Predictions of a model fitted to DFT for possibly hypothetical materials (not simulated directly)

Within ML-HSE06+SOC, the junction between Zn₀.₃₁₂₅Cd₀.₆₈₇₅Te and InSb, (110) orientation, at the in-plane lattice constant of GaSb (remark: this method failed a lab check) is found to have a ΔE_c (InSb relative to Zn₀.₃₁₂₅Cd₀.₆₈₇₅Te) of -0.41 eV.

Within ML-HSE06+SOC, the junction between InP and In₀.₈₇₅Al₀.₁₂₅As₀.₅₆₂₅P₀.₄₃₇₅, (001) orientation, at the in-plane lattice constant of In₀.₈₇₅Al₀.₁₂₅As (remark: this method failed a lab check) is found to have a ΔE_c (In₀.₈₇₅Al₀.₁₂₅As₀.₅₆₂₅P₀.₄₃₇₅ relative to InP) of -0.10 eV.